ML-DFT (r2SCAN) predicts that the (001) face of LaFe4Zn8 (I4/mmm, no. 139) has a surface energy γ of 1.36 J m-2.
ML-r2SCAN+rVV10 gives amorphous Hf69Si31 oxynitride with 43% N (remark: a learned potential made the glass) a per-atom formation energy of -2.59 eV per atom.
ML-DFT (r2SCAN) gives the (001) face of Ba2Mn2In2Ag3Ge (P-4m2, no. 115) a surface energy γ of 0.77 J m-2.
ML-r2SCAN on a learned potential's paths gives Pd migration by the interstitial mechanism in YPdAu (Cmcm) (path: the easiest) a migration energy barrier of 0.45 eV.